Learned estimates of DFT results for known or invented materials (not calculations).

When trigonal Br₆CsLiNp (space group No. 163) is calculated with ML-r²SCAN+U, the total magnetic moment per atom is 0.33 μ_B/atom.